# Properties predicted by machine learning for real and hypothetical materials (not calculations)

- Cr2SbTe in P-6m2: ML-r2SCAN 44 component of the elastic stiffness tensor in Voigt notation 42.1 GPa
- YFe4Sn in F-43m: ML-r2SCAN 44 component of the elastic stiffness tensor in Voigt notation 61.5 GPa
- Nb4GeC2Sb in P-6m2: ML-r2SCAN 44 component of the elastic stiffness tensor in Voigt notation 143.1 GPa
- Sr3(BO3)2 in C2/m: ML-r2SCAN 44 component of the elastic stiffness tensor in Voigt notation 24.8 GPa